compound	symmetry	theory	remark	result
V₉CuNi₃Po₄S₁₁	P4₁, #76	ML-HSE06	-	estimated band gap 0.71 eV
Hf16C15	R-3m	ML-PBEsol	-	estimated band gap 0.00 eV
NaMg₄Sn₂	P4₂/mnm, #136	ML-r2SCAN	-	formation energy -0.18 eV per atom
amorphous Si69La17B7Mg7 oxide	-	ML-r²SCAN with HSE06's shift	a learned potential made the glass; this method failed a lab check	estimated Tauc band gap 6.64 eV
Y₈CuAg₂	C2/m, #12	ML-r2SCAN	-	ρ(300 K) 117 micro-ohm cm
HgTi₅S₈	C2/m, #12	ML-r2SCAN	-	plasma frequency 1.82 eV
ScPd2Ga	Fm-3m	ML-r²SCAN+rVV10	-	modulus of rigidity (G) 36.9 GPa
film of Pnnm ruthenium diarsenide (010) on Pm3̄m rubidium calcium fluoride (100)	-	ML-r²SCAN+rVV10	this method failed a lab check	work of separation (WoS) 0.30 J/m^2